None of the values below was calculated or measured; each is a machine-learned estimate of what the named method would yield. Some random noise has been added.

Note that the ML-estimated r2SCAN segregation energy for Zn on a host lattice site sitting between the TaRu film and the Ge(001) surface (remark: an idealized interface) is -0.9 eV.
Turning to substitutional Al on the Si site sitting between the amorphous ZrO1.71N0.19 film and the SiGe3(001) surface (remark: an idealized interface; a learned potential made the glass), the ML-estimated r2SCAN best-site segregation energy amounts to -0.59 eV.
ML-estimated r2SCAN bulk-to-interface transfer energy (dopant energy at the best interface site minus that in the semiconductor) for one Zr atom in an interstitial position placed at the YNi-on-Ge(110) interface (remark: an idealized interface): about -2.5 eV.
Estimated interface segregation energy (referenced to the dopant inside the semiconductor, negative if the best interface site attracts it) for interstitial B at the boundary between Ge(111) and a film of La5Si3 (remark: an idealized interface) (ML-estimated r2SCAN): -4.3 eV.
The predicted segregation energy (energy change on moving the dopant from inside the semiconductor to its most stable interface site) for substitutional In at the interface between HfZn2 and Si(110) (remark: an idealized interface), using ML-estimated r2SCAN, is about -1.8 eV.
With the ML-estimated r2SCAN functional, the segregation energy per atom (most stable interface position minus a position inside the semiconductor) for the Ag_i defect where LaSi2 meets Ge(001) (remark: an idealized interface) works out to -2.79 eV.
With the ML-estimated r2SCAN functional, the best-site segregation energy (interface minus semiconductor interior) for the Bi-on-Si substitution sitting between the HfSi film and the SiGe(001) surface (remark: an idealized interface) works out to -0.86 eV.
Evaluating the segregation energy per atom (most stable interface position minus a position inside the semiconductor) for interstitial Ru at the interface of Si(110) with an overlayer of Rh2Si (remark: an idealized interface) with ML-estimated r2SCAN gives -2.30 eV.
This section concerns Be substituting for Si at an interface site in the MgPd/Si(111) stack (remark: an idealized interface), whose segregation energy (negative when the best interface site is more stable than a site inside the semiconductor) in ML-estimated r2SCAN is -1.65 eV.
Our ML-estimated r2SCAN estimate of the interface segregation energy (referenced to the dopant inside the semiconductor, negative if the best interface site attracts it) for an extra Cl atom between lattice sites at an interface site in the amorphous La0.8Si0.2O1.6/Si(001) stack (remark: an idealized interface; a learned potential made the glass) is -5.4 eV.
For the Cu interstitial in the interfacial region of Na/SiGe(001) (remark: an idealized interface), the dopant segregation energy at the ML-estimated r2SCAN level of theory is -0.9 eV.
We report the ML-estimated r2SCAN energy of segregation (dopant at the optimal interface site minus dopant in the semiconductor) for the In-on-Si substitution at the interface that Si(110) forms with RhSi (remark: an idealized interface) as -1.36 eV.
The ML-estimated r2SCAN functional places the bulk-to-interface transfer energy (dopant energy at the best interface site minus that in the semiconductor) for an extra C atom between lattice sites placed at the Zr5Si3-on-Si(111) interface (remark: an idealized interface) at about -2.4 eV.
For the segregation energy (dopant energy at the best interface site minus that inside the semiconductor) of one Bi atom in place of a host Si atom in the interfacial region of Cd/Si(001) (remark: an idealized interface), ML-estimated r2SCAN yields about -1.8 eV.
With exchange and correlation described by ML-estimated r2SCAN, the interface segregation energy for one As atom in place of a host Si atom placed at the NiAs2-on-Si(001) interface (remark: an idealized interface) is -0.60 eV.
Question: For the Sb-on-Ge substitution at the buried interface of Ni3Ge (Cu3Au type)-covered Ge(111) (remark: an idealized interface), what is the minimum segregation energy (interface minus semiconductor interior, at the most favourable site) in ML-estimated r2SCAN? Answer: -1.29 eV.
